Estimates for ideal, clean interfaces

crystal & theory & remark & result \\
\hline
film of CoAl (110) on Li$_2$O (111) & ML-predicted r2SCAN+rVV10 & this method failed a lab check: a work of adhesion's change between two substrates & work of separation (WoS) 0.62 J/m^2 \\
body-centered cubic W (110) on cubic K$_2$PdCl$_6$ (111) & ML-predicted r2SCAN+rVV10 & this method failed a lab check: work of separation & work of interfacial separation 1.77 J/m^2 \\
tetragonal MoO$_2$ (100) on tetragonal ZrS (001) & ML-predicted r2SCAN+rVV10 & - & work of interfacial separation 0.88 J/m^2 \\
D0a Cu$_3$Al (001) on hexagonal TiB$_2$ (10$\bar{1}$1) & ML-predicted r2SCAN+rVV10 & - & work of interfacial separation 3.28 J/m^2 \\
P-6m2 WN(10-12) on Im-3m Na(110) & ML-predicted r2SCAN+rVV10 & - & work of interfacial separation 1.53 J/m^2 \\
cubic LaH$_2$ (110) on orthorhombic PtSi (011) & ML-predicted r2SCAN+rVV10 & - & work of interfacial separation 2.28 J/m^2 \\
I4/mmm ZrH2(101) on Pm-3m ZrIr3(100) & ML-predicted r2SCAN+rVV10 & - & work of interfacial separation 4.03 J/m^2 \\
orthorhombic ZrGe$_2$ (001) on rock-salt ThGe (100) & ML-predicted r2SCAN+rVV10 & - & work of interfacial separation 1.76 J/m^2 \\
orthorhombic Ta$_5$B$_6$ (010) on rhombohedral CuInO$_2$ (01$\bar{1}$2) & ML-predicted r2SCAN+rVV10 & this method failed a lab check: work of separation & work of interfacial separation 2.45 J/m^2 \\
tetragonal Nb$_4$O$_5$ (101) on trigonal La$_2$O$_3$ (0001) & ML-predicted r2SCAN+rVV10 & this method failed a lab check: work of separation & work of interfacial separation 1.79 J/m^2 \\
film of Ir (111) on layered boron nitride-type BN (0001) & ML-predicted r2SCAN+rVV10 & this method failed its lab check & work of separation (WoS) 0.44 J/m^2 \\
tetragonal Pt$_3$Ge (211) on orthorhombic Cu$_2$GeTe$_3$ (121) & ML-predicted r2SCAN+rVV10 & - & work of interfacial separation 1.7 J/m^2 \\
hexagonal Hf (0001) on cubic Cu$_3$Au (100) & ML-predicted r2SCAN+rVV10 & - & work of interfacial separation 4.19 J/m^2 \\
cubic Ba$_2$MgWO$_6$ (100) on tetragonal InGaAs$_2$ (001) [zincblende (100)] & ML-predicted r2SCAN+rVV10 & - & work of interfacial separation 1.46 J/m^2 \\
film of Ti (0001) on YB$_2$ (10$\bar{1}$1) & ML-predicted r2SCAN+rVV10 & this method has passed no lab check, and failed one on pairs that react & work of separation (WoS) 3.48 J/m^2 \\
L12 VRh$_3$ (110) on CaCu5-type ThIr$_5$ (0001) & ML-predicted r2SCAN+rVV10 & - & work of interfacial separation 5.3 J/m^2 \\